Machine-learning estimates, not calculations

Task: estimate the estimated DFT-HSE06 result for Lu on Hf's site next to interstitial O in HfO2 [Pca21] (remark: shallow levels aren't counted).
Answer: E(2+/+) - E_VBM 0.52 eV